a-SiO2/(Tb,Ag)Ox/a-HfO2 (Tb:Ag = 75:25 in the interlayer); ML-r2SCAN (remark: a learned potential made the glass; this method failed a lab check; the HfO2 is largely crystalline); threshold voltage shift ΔVth: -0.702 V
amorphous SiO2/HfO2 with an oxide layer of 75% Na and 25% C; ML-r2SCAN (remark: a learned potential made the glass; this method failed a lab check; the HfO2 is largely crystalline); threshold voltage shift ΔVth: -1.441 V
a-SiO2/(Mo,V)Ox/a-HfO2 (Mo:V = 50:50 in the interlayer); ML-r2SCAN (remark: a learned potential made the glass; this method failed a lab check; the HfO2 is largely crystalline); threshold voltage shift ΔVth: -0.246 V
a-SiO2/(Ca,Sc)Ox/a-HfO2 (Ca:Sc = 50:50 in the interlayer); ML-r2SCAN (remark: a learned potential made the glass; this method failed a lab check; the HfO2 is largely crystalline); threshold voltage shift ΔVth: -0.524 V